Estimates, from a fitted model

# ML-estimated mean atomic volume [Å³ per atom]; ML-estimated formation energy [eV/atom]
ScH (scandium monohydride): 12.61 -0.61
rhombohedral ScClO [R-3m]: 17.48 -3.3
Pr8Mn4Br7: 28.0 -1.3
KVCu2Te4 [Ama2]: 28.9 -0.47
AgS2: 19.64 -0.09
orthorhombic Tb2Ga3 [Fdd2]: 21.8 -0.72
cubic TmHO [F-43m]: 11.81 -2.5
Na2Bi5CuO11: 14.58 -1.3
Ag2Rb5C6SBrO5: 21.3 -1.0
tetragonal TbCdSn [I41md]: 25.2 -0.60
LiK2I3: 37.9 -1.6
Lu4Mg2ZnS9: 22.4 -2.0
Hf5Co3: 17.47 -0.36
LiP4ClO6: 15.82 -2.0
Ca2Mn7H9Br4NO: 14.41 -0.8
CuCoAsO4: 11.64 -1.3